# Machine-learning estimates for known or invented materials

Crystal & Method & Remark & Effective gate work function φ$_m$,eff [eV] \\
\hline
Nb$_3$Mg gate on ZrO$_2$ & ML-r²SCAN & a learned potential made the glass; this method failed a lab check & 3.61 \\